Estimates for ideal, clean interfaces

Calculations on P-6m2 NbN(10-10) on Fm-3m Al(100) with ML-estimated r2SCAN+rVV10 yield an interface separation energy of 2.58 J m⁻².

With ML-estimated r2SCAN+rVV10, we obtain for hexagonal Ti$_{3}$Se$_{4}$(10$\bar{1}$0) covered by trigonal Zr$_{5}$Te$_{6}$(11$\bar{2}$0) an interface separation energy of 1.33 J m⁻².

With ML-estimated r2SCAN+rVV10, we obtain for Pm-3n Mo3Ga(100) on Fm-3m Cu(110) an interface separation energy of 4.08 J m⁻².

With ML-estimated r2SCAN+rVV10, we obtain for orthorhombic ScAlN$_{2}$(100) [wurtzite (11-20)] covered by cubic PtIn$_{2}$(110) (remark: this method failed a lab check: work of separation) an interface separation energy of 1.15 J m⁻².

Calculations on cubic PaN(100) covered by orthorhombic Y$_{4}$C$_{5}$(110) with ML-estimated r2SCAN+rVV10 yield an interface separation energy of 1.95 J m⁻².

Calculations on Pb(001) on VC(110) (rock salt structure) with ML-estimated r2SCAN+rVV10 (remark: this method has passed no lab check, and failed one on pairs that react) yield a work of interfacial separation per unit area of 1.74 J m⁻².

Calculations on cubic FeRh(100) covered by cubic VN(100) with ML-estimated r2SCAN+rVV10 yield an interface separation energy of 4.9 J m⁻².

Calculations on hexagonal YSi$_{2}$(11$\bar{2}$0) covered by cubic PdGa(111) with ML-estimated r2SCAN+rVV10 yield an interface separation energy of 2.72 J m⁻².

With ML-estimated r2SCAN+rVV10, we obtain for R-3m PdCoO2(0001) on F-43m VFeSb(100) (remark: this method failed a lab check: work of separation) an interface separation energy of 3.9 J m⁻².

Calculations on cubic CdTe(100) covered by monoclinic TaS$_{3}$(10$\bar{2}$) with ML-estimated r2SCAN+rVV10 (remark: this method failed a lab check: work of separation) yield an interface separation energy of 0.22 J m⁻².

Calculations on Sr(111)/ZnO(10$\bar{1}$0) with ML-estimated r2SCAN+rVV10 (remark: this method failed a lab check: a work of adhesion's change between two substrates) yield a work of interfacial separation per unit area of 1.54 J m⁻².

With ML-estimated r2SCAN+rVV10, we obtain for P4/nmm LaOCl(001) on P4/nmm LaCuOSe(102) an interface separation energy of 0.59 J m⁻².